Machine-learning estimates, not calculations

Substitutional Ta on the Hf site directly beside one As atom in place of a host O atom in HfZrO4 (Pc) (an ordered alloy) was studied in estimated HSE06, where its binding energy (positive if they attract) (As_O(-1) + Ta_Hf(-3) → As_O–Ta_Hf(-4)) equals 0.43 eV.

Within surrogate HSE06, Ca in place of one Ga atom next to a Ta_Zn substitution in InGaZnO4 (P2/m) (an ordered alloy) is found to have a binding energy, neutral complex from neutral partners of 3.02 eV.

Within ML-estimated HSE06, the Y_Al-H_i pair in alpha-Al2O3 (R-3c) (remark: shallow levels aren't counted) is found to have a +1/-1 level below the conduction band minimum of 2.69 eV.

Within surrogate HSE06, F on the Ca sublattice paired with the In_Ca substitutional defect at nearest-neighbour distance in CaF2 (Fm-3m) is found to have a binding energy (positive if they attract) (F_Ca(-3) + In_Ca(0) → F_Ca–In_Ca(-3)) of 1.6 eV.